Formula & Theory & Remark & Young's modulus [GPa] \\
\hline
Ga₂₀Ge₂₀P₂₉Se₃₁ glass & ML-r2SCAN+rVV10 & a learned potential made the glass & 50.6 \\
amorphous Si61Ca28Mg11 oxynitride with 47% N & ML-r2SCAN+rVV10 & a learned potential made the glass & 121 \\
amorphous Ga72Al28 oxide & ML-r2SCAN+rVV10 & a learned potential made the glass & 126 \\
(Ta₂O₅)₀.₄₅₅(ZnO)₀.₃₇₄(Al₂O₃)₀.₁₇₁ glass & ML-r2SCAN+rVV10 & a learned potential made the glass & 99 \\
amorphous As27Ge29Te33Se11 & ML-r2SCAN+rVV10 & a learned potential made the glass & 25.1 \\
Si₃Se₉₇ glass & ML-r2SCAN+rVV10 & a learned potential made the glass & 11.3 \\
Zr₀.₅₅Y₀.₁₈Mg₀.₁₆B₀.₁₁O₁.₂₃₃N₀.₃₀₈ glass & ML-r2SCAN+rVV10 & a learned potential made the glass & 128 \\
Ca₄₈La₂₃Ta₁₈Cu₁₁ glass & ML-DFT-r2SCAN & a learned potential made the glass; the modulus is about 15% above a fully relaxed glass's & 24.8 \\
(La₂O₃)₀.₄₈₄(ZnO)₀.₃₈₇(Al₂O₃)₀.₁₂₉ glass & ML-r2SCAN+rVV10 & a learned potential made the glass & 83 \\
amorphous Sb39Si6Te55 & ML-r2SCAN+rVV10 & a learned potential made the glass & 19.9 \\
B₀.₅₁Te₀.₂₇Al₀.₂₂O₀.₁₁₃N₁.₀₁₅ glass & ML-r2SCAN+rVV10 & a learned potential made the glass & 91 \\
(Ga₂O₃)₀.₃₅₁(ZrO₂)₀.₆₄₉ glass & ML-r2SCAN+rVV10 & a learned potential made the glass & 125 \\
(SnO₂)₀.₇₅(BaO)₀.₂₅ glass & ML-r2SCAN+rVV10 & a learned potential made the glass & 86 \\
Co₅₁Fe₁₅Ga₉B₂₅ glass & ML-DFT-r2SCAN & a learned potential made the glass; the modulus is about 15% above a fully relaxed glass's & 178 \\
Hf₀.₉₃Si₀.₀₇O₁.₇₆₉N₀.₁₅₄ glass & ML-r2SCAN+rVV10 & a learned potential made the glass & 150 \\
(Ta₂O₅)₀.₄₇₅(GeO₂)₀.₃₀₅(Al₂O₃)₀.₁₄₄(B₂O₃)₀.₀₇₆ glass & ML-r2SCAN+rVV10 & a learned potential made the glass & 83 \\
Ge₁₄Te₄₅Se₄₁ glass & ML-r2SCAN+rVV10 & a learned potential made the glass & 16.5 \\
(CaO)₀.₅₇(SiO₂)₀.₂₉(HfO₂)₀.₁₄ glass & ML-r2SCAN+rVV10 & a learned potential made the glass & 81 \\
(In₂O₃)₀.₄₀₈(GeO₂)₀.₄₅₁(SnO₂)₀.₁₄₁ glass & ML-r2SCAN+rVV10 & a learned potential made the glass & 99 \\
Ti₈₇H₁₃ glass (ρ = 1.748 g/cm³) & ML-r2SCAN+rVV10 & a learned potential made the glass & 84 \\
La₀.₈₉Al₀.₁₁O₀.₉₁₃N₀.₃₉₁ glass & ML-r2SCAN+rVV10 & a learned potential made the glass & 74 \\
Si₀.₈₅Sr₀.₁₅O₀.₉₄₄N₀.₆₀₄ glass & ML-r2SCAN+rVV10 & a learned potential made the glass & 112 \\
Fe₇Si₄₁N₃₀H₂₂ glass (ρ = 2.283 g/cm³) & ML-r2SCAN+rVV10 & a learned potential made the glass & 123 \\
(SiO₂)₀.₅₆₁(P₂O₅)₀.₂₇₄(ZrO₂)₀.₁₆₆ glass & ML-r2SCAN+rVV10 & a learned potential made the glass & 62 \\
Mo₈₈H₁₂ glass (ρ = 2.467 g/cm³) & ML-r2SCAN+rVV10 & a learned potential made the glass & 212 \\
(Ga₂O₃)₀.₅₄₈(In₂O₃)₀.₁₉₁(ZnO)₀.₂₆₁ glass & ML-r2SCAN+rVV10 & a learned potential made the glass & 110 \\
(TiO₂)₀.₇₇₃(Bi₂O₃)₀.₀₉₂(Ta₂O₅)₀.₀₈₆(Li₂O)₀.₀₄₉ glass & ML-r2SCAN+rVV10 & a learned potential made the glass & 101 \\
(Bi₂O₃)₀.₄₆(La₂O₃)₀.₃₁(HfO₂)₀.₂₃ glass & ML-r2SCAN+rVV10 & a learned potential made the glass & 57 \\
(ZrO₂)₀.₅₈(Nb₂O₅)₀.₁₈₃(HfO₂)₀.₂₃₇ glass & ML-r2SCAN+rVV10 & a learned potential made the glass & 120 \\
amorphous In79Sb21 oxide & ML-r2SCAN+rVV10 & a learned potential made the glass & 107 \\
Si₃₁C₃₂O₆H₃₁ glass (ρ = 2.338 g/cm³) & ML-r2SCAN+rVV10 & a learned potential made the glass & 160 \\
amorphous In47Si28Te25 & ML-r2SCAN+rVV10 & a learned potential made the glass & 43.9 \\